{"compound": "R-3m Bi(0001) on Fm-3m NaI(100)", "method": "ML-r2SCAN+rVV10", "remark": "this method failed a lab check", "work of separation W_sep [J/m^2]": 0.23}
{"compound": "chalcopyrite CaGeN₂ (001)/tetragonal SnO₂ (100) junction, lattice match 3", "method": "ML-r2SCAN+rVV10", "remark": "this method failed a lab check", "work of separation W_sep [J/m^2]": 2.34}
{"compound": "Im-3m Nb(110) on Pm-3m BaSnO3(100)", "method": "ML-r2SCAN+rVV10", "remark": "this method failed a lab check", "work of separation W_sep [J/m^2]": 3.21}
{"compound": "tetragonal CdSnAs₂ (100)/orthorhombic Pb₂OClF (010) junction", "method": "ML-r2SCAN+rVV10", "remark": "this method failed a lab check", "work of separation W_sep [J/m^2]": 0.34}
{"compound": "cubic Pd₁₆S₇ (110)/orthorhombic VB (111) junction", "method": "ML-r2SCAN+rVV10", "remark": "this method failed a lab check", "work of separation W_sep [J/m^2]": 3.66}
{"compound": "rhombohedral NaInS₂ (10-14)/tetragonal AcOCl (001) junction", "method": "ML-r2SCAN+rVV10", "remark": "this method failed a lab check", "work of separation W_sep [J/m^2]": 0.47}
{"compound": "face-centered cubic Pd (100)/matlockite-type CaHBr (001) junction", "method": "ML-r2SCAN+rVV10", "remark": "this method failed a lab check", "work of separation W_sep [J/m^2]": 0.69}
{"compound": "tetragonal Hf₂Si (001)/hexagonal AlN (0001)A junction, lattice match 3", "method": "ML-r2SCAN+rVV10", "remark": "this method failed a lab check", "work of separation W_sep [J/m^2]": 4.43}